Machine-learning estimates, not calculations

With ML-r²SCAN, we obtain for Bi migration by the interstitial mechanism in ZnSe (space group F-43m) (zinc-blende, charge +1) a migration barrier of 0.97 eV. Calculations on diffusion of interstitial P in tungsten disulfide (space group P6_3/mmc) (bulk 2H, q=+1) with surrogate HSE06 yield a migration barrier of 1.01 eV. With surrogate r²SCAN, we obtain for the Be–vacancy pair moving on the Mo sublattice in molybdenum (space group Im-3m) (bcc) a migration barrier of 1.36 eV. Calculations on diffusion of interstitial Fe in beryllium oxide (space group P6_3mc) (wurtzite, q=+2) with estimated r²SCAN yield a migration barrier of 1.7 eV.